# Output of a DFT surrogate for real and hypothetical materials (not simulated directly)

ML-r2SCAN and r2SCAN+rVV10 run on La2Te4W3Se5 (P2/m) finished: static dielectric constant = 15.8